Within ML-r²SCAN, Co9 Hf1 Zr2 (R-3m) is found to have an ε″ (interband, 1.5 eV) of 35.5.
Ag1 La2 Y1 (P4/mmm) was studied in ML-r²SCAN, where its ε″ (interband, 1.5 eV) equals 25.4.
Within ML-r²SCAN, B6 Sn1 (Pm-3m) is found to have an ε″ (interband, 1.5 eV) of 4.73.
Rh1 Sc3 (Pm-3m) was studied in ML-r²SCAN, where its ε″ (interband, 1.5 eV) equals 20.2.
Within ML-r²SCAN, La2Cu4AuSi3 (Fm-3m) is found to have an ε″ (interband, 1.5 eV) of 17.2.
In1 Zn2 Zr1 (P-4m2) was studied in ML-r²SCAN, where its ε″ (interband, 1.5 eV) equals 17.5.
Ge6 Mg3 Sr4 Te2 (C2/m) was studied in ML-r²SCAN, where its ε″ (interband, 1.5 eV) equals 6.3.
Ho2PSe (Pmmn) was studied in ML-r²SCAN, where its ε″ (interband, 1.5 eV) equals 1.47.
Within ML-r²SCAN, Hf2 Pd4 Pt1 (C2/m) is found to have an ε″ (interband, 1.5 eV) of 18.8.
Within ML-r²SCAN, Al1 Ca1 Sr2 Zn4 (Cmmm) is found to have an ε″ (interband, 1.5 eV) of 16.8.
Within ML-r²SCAN, As1 La9 N2 P6 (P-3m1) is found to have an ε″ (interband, 1.5 eV) of 7.2.
Within ML-r²SCAN, MgNi3Hf2 (F-43m) is found to have an ε″ (interband, 1.5 eV) of 15.5.